Formula, Space group, Method, Result
Ba3Zr3IrRu2 intermetallic, Fmmm, ML-r2SCAN meta-GGA, volume 29.7 Å³/atom
LuGa11Al4P16, I-42m, ML-r2SCAN meta-GGA, ionic permittivity 2.57